| Formula | Functional | Remark | Work of separation [J/m²] |
|---|---|---|---|
| double-layer La₂AsBr₂ | ML-r2SCAN+rVV10 | this method failed a lab check | 0.203 |
| bilayer TaGeS | ML-r2SCAN+rVV10 | this method failed a lab check | 0.428 |
| 2L-NbCoTe$_4$ | ML-r2SCAN+rVV10 | this method failed a lab check | 0.365 |
| 2L-Ca$_2$CuO$_2$Cl$_2$ | ML-r2SCAN+rVV10 | this method failed a lab check | 0.308 |